Calculated results with some random noise added

approximate hybrid DFT (HSE06) predicts that the N–vacancy pair moving on the C sublattice in cubic carbon (C) [Fd3̄m, No. 227] (diamond-cubic, charge state 0, unpaired electrons: 1) has a barrier to long-range migration in three dimensions of 5.48 eV.

approximate DFT (r2SCAN) gives the S–vacancy pair moving on the Se sublattice in zinc selenide (ZnSe) (charge state 0) a barrier to long-range migration in three dimensions of 2.43 eV.

approximate hybrid DFT (HSE06) predicts that Cl_O–V_Al in alpha-alumina [R3̄c, No. 167] (remark: Cl_O–v_Al can rearrange into a lower defect; v_Al can rearrange into a lower defect) has a pair binding energy for (Cl_O–V_Al)⁰ from Cl_O⁺¹ + V_Al⁻¹ (positive means attraction) of 3.68 eV.

approximate hybrid DFT (HSE06) predicts that Sc_Al–V_N in aluminum nitride (AlN) has a pair binding energy for (Sc_Al–V_N)⁻² from Sc_Al⁰ + V_N⁻² (positive means attraction) of 1.91 eV.

approximate DFT (r2SCAN) predicts that interstitial vanadium diffusion in hexagonal molybdenum disulfide (MoS₂) [P6₃/mmc, No. 194] (bulk 2H, charge state +2, unpaired electrons: 3) (remark: r2SCAN's barrier changed by -0.14 eV from the smaller supercell to the larger, so it may not be converged in the cell's size) has a ΔEm for migration in the (0 0 1) plane of 1.11 eV.

approximate hybrid DFT (HSE06) predicts that C on Ga's site next to C on N's site in wurtzite GaN [P63mc] has a pair binding energy for n-type limit, EF = Ec (positive means attraction) of 1.62 eV.

approximate hybrid DFT (HSE06) predicts that Mg on B's site next to N on B's site in h-BN [P63/mmc] has a (+2/+1) CTL above the VBM of 0.34 eV.

approximate hybrid DFT (HSE06) gives P on Si's site next to P on Si's site in α-quartz SiO2 [P3221] (remark: the host may rearrange around P_Si–P_Si(0)) a (+2/0) CTL above the VBM of 4.4 eV.

approximate hybrid DFT (HSE06) predicts that Bi_Si–Sn_Si in silicon (Si) has a pair binding energy for EF = Ev + Eg/2 (positive means attraction) of 0.37 eV.

approximate hybrid DFT (HSE06) predicts that La_Hf–Lu_Hf in monoclinic hafnium oxide [P2₁/c, No. 14] (remark: the host may rearrange around La_Hf–Lu_Hf(+2); the host may rearrange around La_Hf(+1)) has a pair binding energy for (La_Hf–Lu_Hf)⁺² from La_Hf⁺¹ + Lu_Hf⁺¹ (positive means attraction) of 1.33 eV.

approximate hybrid DFT (HSE06) gives N_C–V_C in 4H-silicon carbide a pair binding energy for (N_C–V_C)⁺³ from N_C⁺¹ + V_C⁺² (positive means attraction) of -0.83 eV.

approximate DFT (r2SCAN) gives Asᵢ migration in magnesium oxide (MgO) (charge state -1) a barrier to long-range migration in three dimensions of 0.96 eV.